Compound & Symmetry & System & Theory & Remark & Result \\
\hline
crystalline Mo3Ru on amorphous Al2O3 & - & - & ML-r²SCAN & a learned potential made the glass; this method failed a lab check & Φ$_{m}$,eff 4.4 eV \\
Ti3Si & Pm-3n & (111) surface & ML-GGA-PBEsol & - & electron work function 3.6 eV \\
Ca$_{3}$SnO$_{5}$ & I-4 & - & ML-r²SCAN & - & ε$_{elec}$ from r2SCAN 3.4 \\
YN & P-6m2 & - & ML-r²SCAN & - & predicted band-gap energy 0.9 eV \\